Values estimated by a neural network for materials that may not exist (not calculations).

When the Co(0001)/MoSi2(110) (molybdenum disilicide type) interface is calculated with ML-r2SCAN+rVV10 (remark: this method failed a lab check), the work of separation is 4.26 J/m².
When the Re(0001)/PbF2(110) (fluorite type) interface is calculated with ML-r2SCAN+rVV10 (remark: this method failed a lab check), the work of separation is 0.77 J/m².
When the Ru(0001)/B-terminated W2B(001) (CuAl2 type) interface is calculated with ML-r2SCAN+rVV10 (remark: this method failed a lab check), the work of separation is 5.20 J/m².
We ran ML-r2SCAN+rVV10 on Os(0001) on Li3PO4(010) (lithiophosphate structure) (remark: this method failed a lab check) and found that its work of separation is 0.76 J/m².
When the CuAu(101)/LaGaO3(120) (orthorhombic perovskite type) interface is calculated with ML-r2SCAN+rVV10 (remark: this method failed a lab check), the work of separation is 1.00 J/m².
We ran ML-r2SCAN+rVV10 on the K(110)/CaZrO3(001) (orthorhombic perovskite type) interface (remark: this method failed a lab check) and found that its work of separation is 0.41 J/m².
When the Os(0001)/TaB(111) (CrB type) interface is calculated with ML-r2SCAN+rVV10 (remark: this method failed a lab check), the work of separation is 5.47 J/m².
We ran ML-r2SCAN+rVV10 on W(110) on NaTaO3(120) (orthorhombic perovskite structure) (remark: this method failed a lab check) and found that its work of separation is 1.62 J/m².